RaGa2Ge4Te12 (space group P1) / ML-DFT-r2SCAN / predicted lowest direct energy gap with spin–orbit effects: 0.89 eV
Au₂Ga₂PdZr (space group P-6m2, hexagonal) / ML-DFT-r2SCAN / minimum principal-axis bare plasma energy ħω_p,min: 3.58 eV